Estimates for ideal, clean interfaces

surrogate r²SCAN+rVV10 gives MnPt(001) [P4/mmm] covered by Y2C3(110) [I-43d] a work of separation of 2.37 J/m².
surrogate r²SCAN+rVV10 predicts that NaInSe2(10-14) [R-3m] covered by BaHfN2(001) [P4/nmm] has a work of separation of 0.76 J/m².
surrogate r²SCAN+rVV10 predicts that Cu2CdSnTe4(001) [I-42m] covered by PrOI(001) [P4/nmm] has a work of separation of 0.19 J/m².
surrogate r²SCAN+rVV10 gives YCuO2(10-10) [P63/mmc] covered by CaPdF6(01-12) [R-3] a work of separation of 1.11 J/m².
surrogate r²SCAN+rVV10 predicts that Pm(0001) [P63/mmc] covered by Nb(111) [Im-3m] has a work of separation of 2.86 J/m².
surrogate r²SCAN+rVV10 gives TiW(111) [Fd-3m] [bcc (111)] covered by YMg(111) [Pm-3m] a work of separation of 3.15 J/m².
surrogate r²SCAN+rVV10 gives Ge(111) [Fd-3m] covered by Ca2Ta2O7(110) [Fd-3m] a work of separation of 0.68 J/m².
surrogate r²SCAN+rVV10 predicts that Rb2Se(111) [Fm-3m] covered by SnWO4(010) [Pnna] has a work of separation of 0.65 J/m².
surrogate r²SCAN+rVV10 predicts that LiBr(100) [Fm-3m] covered by TaN(11-20) [P-62m] (remark: this method failed a lab check: work of separation) has a work of separation of 0.28 J/m².
surrogate r²SCAN+rVV10 gives NiSi2(111) [Fm-3m] covered by NbAs(103) [I41md] a work of separation of 1.54 J/m².
surrogate r²SCAN+rVV10 predicts that YScO3(110) [Pnma] covered by HfZrO4(001) [P-1] [baddeleyite (001)] has a work of separation of 2.53 J/m².
surrogate r²SCAN+rVV10 gives CdTe(111)B [F-43m] covered by PrHg(111) [Pm-3m] (remark: this method failed a lab check: work of separation) a work of separation of 1.77 J/m².
surrogate r²SCAN+rVV10 gives Dy2O2Te(101) [I4/mmm] covered by TaS2(0001) [P63/mmc] (remark: this method failed a lab check: work of separation) a work of separation of 0.75 J/m².
surrogate r²SCAN+rVV10 predicts that Nb(110)/Ti-terminated 312 MAX-type Ti3SiC2(0001) (remark: this method has passed no lab check, and failed one on pairs that react) has a work of separation of 4.44 J/m².
surrogate r²SCAN+rVV10 gives Ir(001)/sinoite-type Si2N2O(110) (remark: this method failed its lab check) a work of separation of 2.32 J/m².
surrogate r²SCAN+rVV10 predicts that CuInSe2(101) [I-42d] covered by Be(0001) [P63/mmc] (remark: this method failed a lab check: work of separation) has a work of separation of 1.03 J/m².
surrogate r²SCAN+rVV10 predicts that HfSiO4(101) [I41/amd] covered by TiIr3(110) [Pm-3m] (remark: this method failed a lab check: work of separation) has a work of separation of 1.62 J/m².
surrogate r²SCAN+rVV10 predicts that Fm-3m Co2FeSi(110) on P63/mmc WS2(0001) (remark: this method failed a lab check: work of separation) has a work of separation of 0.87 J/m².
surrogate r²SCAN+rVV10 predicts that NbAs(001) [I41md] covered by NbSb2(10-1) [C2/m] has a work of separation of 2.58 J/m².
surrogate r²SCAN+rVV10 gives R-3m PdCoO2(01-12) on Pnma LaLuO3(001) (remark: this method failed a lab check: work of separation) a work of separation of 1.89 J/m².
surrogate r²SCAN+rVV10 gives Y2C(10-14) [R-3m] covered by Fe3Al(100) [Fm-3m] a work of separation of 2.64 J/m².
surrogate r²SCAN+rVV10 predicts that NdZn(110) [Pm-3m] covered by TaSe3(001) [P21/m] has a work of separation of 1.91 J/m².
surrogate r²SCAN+rVV10 gives TaRu(110) [P4/mmm] covered by BaAg2(112) [Imma] a work of separation of 2.32 J/m².
surrogate r²SCAN+rVV10 predicts that Ba3Nb2O8(01-12) [R-3m] covered by GdNbO4(110) [C2/c] has a work of separation of 1.31 J/m².
surrogate r²SCAN+rVV10 predicts that InP(111)B [F-43m] covered by La2O2S(0001) [P-3m1] has a work of separation of 0.86 J/m².
surrogate r²SCAN+rVV10 predicts that ScPt(111) [Pm-3m] covered by Hf2Ge(112) [I4/mcm] has a work of separation of 3.21 J/m².
surrogate r²SCAN+rVV10 predicts that Pm-3m Ni3Si(110) on Pnma LaYO3(100) (remark: this method failed a lab check: work of separation) has a work of separation of 2.2 J/m².
surrogate r²SCAN+rVV10 gives Fd-3m ZrW2(110) on P-6m2 LiPd(10-10) a work of separation of 3.85 J/m².
surrogate r²SCAN+rVV10 predicts that Xe(110) [Fm-3m] covered by CuAlTe2(103) [I-42d] has a work of separation of 0.17 J/m².
surrogate r²SCAN+rVV10 predicts that P-62m Pd2Si(10-10) on Pm-3m VTc(110) has a work of separation of 4.09 J/m².
surrogate r²SCAN+rVV10 gives BaH2(011) [Pnma] covered by Mo(100) [Im-3m] (remark: this method failed a lab check: work of separation) a work of separation of 1.75 J/m².
surrogate r²SCAN+rVV10 predicts that Pm-3n V3Sb(110) on F-43m LiAlGe(110) (remark: this method failed a lab check: work of separation) has a work of separation of 3.08 J/m².